Q: What does ML-DFT-r2SCAN give for the TaZr2N (0001) surface (space group R-3m, #166)?
A: The surface energy per unit area is 2.11 J/m^2.